formula; space group; functional; shear modulus μ [GPa]
CaRh3Zn2; P6/mmm, No. 191; ML-PBEsol; 57